{"compound": "Y2NiAl2", "space_group": "C2/m", "method": "ML-r2SCAN", "plasma frequency [eV]": 2.83}
{"compound": "Hf3NbC2N2", "space_group": "R-3m", "method": "ML-r2SCAN", "plasma energy in r2SCAN [eV]": 6.38}
{"compound": "Hf14ZrMn7Pb", "space_group": "I4mm", "method": "ML-r2SCAN", "plasma frequency [eV]": 2.12}
{"compound": "Ca6Al5Si", "space_group": "Cmmm", "method": "ML-r2SCAN", "plasma frequency [eV]": 4.65}
{"compound": "WCu12Ga3", "space_group": "P4/mmm", "method": "ML-r2SCAN", "plasma frequency [eV]": 4.61}
{"compound": "Mg2Rh5GaSi2", "space_group": "P2_1/c", "method": "ML-r2SCAN", "plasma frequency [eV]": 3.25}
{"compound": "ZrNi2Zn20", "space_group": "Fd-3m", "method": "ML-r2SCAN", "plasma frequency [eV]": 3.54}
{"compound": "In2As", "space_group": "P-3m1", "method": "ML-r²SCAN+rVV10", "plasma frequency [eV]": 5.96}